Surrogate-model predictions

crystal, method, remark, result
film of Pnnm NiSb2(010) on Pnnm Pd2B(101), ML-r²SCAN+rVV10, -, work of interfacial separation 1.88 J m⁻²
film of P63/mcm Zr5Si3(0001) on P-3m1 Ge2As2Te5(0001), ML-r²SCAN+rVV10, this method failed a lab check: work of separation, work of interfacial separation 2.58 J m⁻²
film of Pnma Ni2Si(001) on I4/mmm Ba2ZrS4(001), ML-r²SCAN+rVV10, this method failed a lab check: work of separation, work of interfacial separation 1.44 J m⁻²
film of P6/mmm CoSn(0001) on P6/mmm FeSn(0001), ML-r²SCAN+rVV10, -, work of interfacial separation 4.13 J m⁻²
film of Fm-3m DyH2(110) on F-43m SiC(110), ML-r²SCAN+rVV10, this method failed a lab check: work of separation, work of interfacial separation 2.4 J m⁻²
film of P6/mmm LaGa2(0001) on Pm-3m MgPd(111), ML-r²SCAN+rVV10, -, work of interfacial separation 2.94 J m⁻²
Au(001) deposited on Al2O3(11−20) (corundum structure), ML-r²SCAN+rVV10, this method failed a lab check: a work of adhesion's change between two substrates, work of separation (WoS) 0.76 J m⁻²
Im-3m Ta(110) on Fm-3m ErSb(100), ML-r²SCAN+rVV10, -, work of interfacial separation 2.5 J m⁻²
Pm-3m ScRh3(110) on Fm-3m VH2(111), ML-r²SCAN+rVV10, -, work of interfacial separation 3.32 J m⁻²
Mo(110) deposited on OsO2(101) (rutile structure), ML-r²SCAN+rVV10, "this method has passed no lab check, and failed one on pairs that react", work of separation (WoS) 4.38 J m⁻²
film of F-43m InP(111)B on Fm-3m Li2Se(111), ML-r²SCAN+rVV10, -, work of interfacial separation 0.69 J m⁻²
film of Pm-3m HfRu(100) on Pnnm CuSe2(001), ML-r²SCAN+rVV10, -, work of interfacial separation 3.8 J m⁻²
film of I4/mcm Ta2Ni(110) on Fm-3m SrS(100), ML-r²SCAN+rVV10, this method failed a lab check: work of separation, work of interfacial separation 1.83 J m⁻²
film of R-3m CuRhO2(10-14) on I-42d CdSnAs2(101), ML-r²SCAN+rVV10, -, work of interfacial separation 1.16 J m⁻²
film of Pm-3m HfRu(110) on Fm-3m SrSe(100), ML-r²SCAN+rVV10, this method failed a lab check: work of separation, work of interfacial separation 1.11 J m⁻²
film of Fm-3m TbTe(100) on P4/nmm LaCuOSe(102), ML-r²SCAN+rVV10, this method failed a lab check: work of separation, work of interfacial separation 0.79 J m⁻²
film of Fm-3m La(110) on R-3c PrAlO3(11-20), ML-r²SCAN+rVV10, this method failed a lab check: work of separation, work of interfacial separation 2.12 J m⁻²
film of P4/mbm Mo3B2(110) on Im-3m Nb(110), ML-r²SCAN+rVV10, -, work of interfacial separation 5.41 J m⁻²
Cmc21 Zn2PN3(100) on P2/c GdTaO4(001), ML-r²SCAN+rVV10, -, work of interfacial separation 1.83 J m⁻²
Fd-3m YRh2(100) on P42/nmc HfO2(001), ML-r²SCAN+rVV10, this method failed a lab check: work of separation, work of interfacial separation 2.18 J m⁻²
film of P63/mmc Dy(10-10) on Pnma PtGe(001), ML-r²SCAN+rVV10, -, work of interfacial separation 3.67 J m⁻²
Fddd InOF(101) on F-43m InAs(110), ML-r²SCAN+rVV10, -, work of interfacial separation 0.88 J m⁻²
film of Fm-3m Ir(100) on Fm-3m Na2Se(110), ML-r²SCAN+rVV10, this method failed a lab check: work of separation, work of interfacial separation 1.44 J m⁻²
film of P-6m2 NbN(10-10) on F-43m TiPtGe(100), ML-r²SCAN+rVV10, this method failed a lab check: work of separation, work of interfacial separation 2.26 J m⁻²
Sr(001) deposited on Si-terminated Ti3SiC2(0001) (312 MAX structure), ML-r²SCAN+rVV10, "this method has passed no lab check, and failed one on pairs that react", work of separation (WoS) 2.18 J m⁻²
Cmc21 Ag2GeS3(110) on Fm-3m RbCl(100), ML-r²SCAN+rVV10, -, work of interfacial separation 0.26 J m⁻²
film of Fddd TiSi2(001) on P-3m1 BaMg2Sb2(0001), ML-r²SCAN+rVV10, this method failed a lab check: work of separation, work of interfacial separation 1.58 J m⁻²
film of Im-3m V(100) on I-4 ZnGa2S4(100), ML-r²SCAN+rVV10, this method failed a lab check: work of separation, work of interfacial separation 2.31 J m⁻²
P63/mmc Mg(0001) on P42/mnm V8N(100), ML-r²SCAN+rVV10, -, work of interfacial separation 2.79 J m⁻²
RuAl(110) deposited on TiSi2(111) (C49 structure), ML-r²SCAN+rVV10, "this method has passed no lab check, and failed one on pairs that react", work of separation (WoS) 3.76 J m⁻²
Cmc21 BaMgF4(010) on Fm-3m RbBr(100), ML-r²SCAN+rVV10, -, work of interfacial separation 0.33 J m⁻²
Pa-3 PdAs2(110) on P4/mmm TiAlN2(001) [rock salt (100)], ML-r²SCAN+rVV10, -, work of interfacial separation 1.76 J m⁻²